ML-r²SCAN gives Pd12Ag3Al (space group P4/mmm) a formation enthalpy of -0.2 eV/atom.
ML-HSE06 gives MgGaSnN3 (space group Cc) a formation enthalpy of -0.4 eV/atom.
ML-r²SCAN+U gives BaCoCrCl7 (space group C2) a formation enthalpy of -1.8 eV/atom.
ML-r²SCAN gives La3MoC3 (space group Cmcm) a formation enthalpy of -0.3 eV/atom.
ML-HSE06 predicts that BiNb2O5N (space group Pnma) has a formation enthalpy of -2.0 eV/atom.
ML-r²SCAN predicts that La6Gd4Al5O20 (space group P-1) has a formation enthalpy of -3.5 eV/atom.
ML-revTPSS predicts that Hf2W3Ru (space group R-3m) has a formation enthalpy of -0.2 eV/atom.
ML-r²SCAN predicts that Li3LaAs2 (space group P6_3mc) has a formation enthalpy of -1.1 eV/atom.